Machine-learning estimates, not calculations

ML-HSE predicts that Hf on Si's site next to Li on Si's site in α-quartz SiO2 (P3221) (remark: shallow levels aren't counted) has an E(−2/−1) - E_VBM of 4.46 eV.

estimated HSE predicts that aluminum-site magnesium complexed with nitrogen-site iodine in w-aluminum nitride (remark: shallow levels aren't counted) has an E(−1/+1) - E_VBM of 4.92 eV.

ML-HSE gives a copper interstitial defect complexed with silicon-site lithium in sinoite (disilicon dinitride oxide) (remark: shallow levels aren't counted) an E(+1/+2) - E_VBM of 0.1 eV.

estimated HSE predicts that hafnium-site indium complexed with hafnium-site beryllium in monoclinic hafnium oxide (P21/c) (remark: shallow levels aren't counted) has an acceptor ionization energy (−1/0) of 1 eV.

ML-predicted HSE predicts that a chromium interstitial defect complexed with zirconium-site yttrium in monoclinic zirconia (P21/c) (remark: shallow levels aren't counted) has an acceptor ionization energy (−1/0) of 4.16 eV.